Task: estimate the ML-r2SCAN+rVV10 with HSE06 band edges result for Te-site N (N_Te) in MgBaTe₂ [Pnma] (remark: further charges may be stable).
Answer: charge-state transition level (0/−1) referenced to the VBM 0.3 eV

Task: estimate the ML-hybrid DFT (HSE06) result for N on Mn's site in Mg3MnTe4 [P-3m1] (remark: further charges may be stable).
Answer: charge-state transition level (0/−1) referenced to the VBM 0.4 eV

Task: estimate the ML-r2SCAN+rVV10 with HSE06 band edges result for Mg on Ga's site in Ga7AlSb8 [F-43m] (remark: further charges may be stable).
Answer: charge-state transition level (0/−1) referenced to the VBM 0.0 eV

Q: What does ML-r2SCAN with HSE06 band edges give for As-site Te (Te_As) in SnBeAsP [I2₁2₁2₁] (remark: further charges may be stable)?
A: The charge-state transition level (0/−1) referenced to the VBM is 1.4 eV.

Task: estimate the ML-DD-RSH-CAM result for P-site Ge (Ge_P) in BaP₈ [P1̄] (remark: further charges may be stable).
Answer: charge-state transition level (0/−1) referenced to the VBM 0.4 eV

Task: estimate the ML-r2SCAN with HSE06 band edges result for the Ba vacancy (V_Ba) in CuLaBaS₃ [Cmcm] (remark: further charges may be stable).
Answer: charge-state transition level (0/−1) referenced to the VBM 0.2 eV

Task: estimate the ML-r2SCAN+rVV10 with HSE06 band edges result for Si on P's site in MgSnAsP [I212121] (remark: further charges may be stable).
Answer: charge-state transition level (0/−1) referenced to the VBM 0.6 eV

Q: What does ML-hybrid DFT (HSE06) give for Au on the Mg site (Au_Mg) in Au₂Ca₄MgO₈ [I4/mmm] (remark: further charges may be stable)?
A: The charge-state transition level (0/−1) referenced to the VBM is 1.9 eV.

Q: What does ML-hybrid DFT (HSE06) give for Nb vacancy in NbOBr2 [C2/m] (remark: further charges may be stable)?
A: The charge-state transition level (0/−1) referenced to the VBM is 0.9 eV.

Task: estimate the ML-r2SCAN with HSE06 band edges result for a native Si interstitial (Siᵢ) in Al₄SiO₈ [C2/m] (remark: further charges may be stable).
Answer: charge-state transition level (0/−1) referenced to the VBM 5.7 eV

Q: What does ML-r2SCAN+rVV10 with HSE06 band edges give for Se-site N (N_Se) in CuS₂Se [Pbca] (remark: further charges may be stable)?
A: The charge-state transition level (0/−1) referenced to the VBM is 0.6 eV.

Q: What does ML-DD-RSH-CAM give for Na on Au's site in Na3AuS2 [R-3c] (remark: further charges may be stable)?
A: The charge-state transition level (0/−1) referenced to the VBM is 3.4 eV.

Q: What does ML-hybrid DFT (HSE06) give for Zn-site Li (Li_Zn) in Be₂ZnSe₃ [Cc] (remark: further charges may be stable)?
A: The charge-state transition level (0/−1) referenced to the VBM is 0.1 eV.

Task: estimate the ML-hybrid DFT (HSE06) result for Ge-site Al (Al_Ge) in ZrCaGeO₅ [P1̄] (remark: further charges may be stable).
Answer: charge-state transition level (0/−1) referenced to the VBM 1.1 eV

Task: estimate the ML-DD-RSH-CAM result for Ge-site Al (Al_Ge) in In₂GeS₄ [Pnma] (remark: further charges may be stable).
Answer: charge-state transition level (0/−1) referenced to the VBM 1.4 eV

Task: estimate the ML-DD-RSH-CAM result for Pa vacancy in ScPaS4 [R-3m] (remark: further charges may be stable).
Answer: charge-state transition level (0/−1) referenced to the VBM 1.0 eV

Task: estimate the ML-r2SCAN+rVV10 with HSE06 band edges result for Mg-site Si (Si_Mg) in Al₂MgSe₄ [R3̄m] (remark: further charges may be stable).
Answer: charge-state transition level (0/−1) referenced to the VBM 2.0 eV

Q: What does ML-r2SCAN with HSE06 band edges give for Fe on Nb's site in Ba4Nb2TeO12 [R3m] (remark: further charges may be stable)?
A: The charge-state transition level (0/−1) referenced to the VBM is 1.3 eV.

Task: estimate the ML-hybrid DFT (HSE06) result for La-site Mg (Mg_La) in lanthanum disilicate (La₂Si₂O₇) [C2/m] (remark: further charges may be stable).
Answer: charge-state transition level (0/−1) referenced to the VBM 0.9 eV

Q: What does ML-DD-RSH-CAM give for Ga-site Mg (Mg_Ga) in Al₄GaSb₅ [Imm2] (remark: further charges may be stable)?
A: The charge-state transition level (0/−1) referenced to the VBM is 0.0 eV.

Task: estimate the ML-hybrid DFT (HSE06) result for Bi vacancy in Bi2ClF5 [Immm] (remark: further charges may be stable).
Answer: charge-state transition level (0/−1) referenced to the VBM 1.2 eV

Q: What does ML-hybrid DFT (HSE06) give for Zr-site vanadium in SnZrF₆ [P2/c] (remark: further charges may be stable)?
A: The charge-state transition level (0/−1) referenced to the VBM is 1.6 eV.

Q: What does ML-r2SCAN with HSE06 band edges give for V on C's site in CO2 [P21/c] (remark: further charges may be stable)?
A: The charge-state transition level (0/−1) referenced to the VBM is 5.6 eV.

Q: What does ML-hybrid DFT (HSE06) give for a native P interstitial (Pᵢ) in AlCa₉P₇ [P6₃22] (remark: further charges may be stable)?
A: The charge-state transition level (0/−1) referenced to the VBM is 0.8 eV.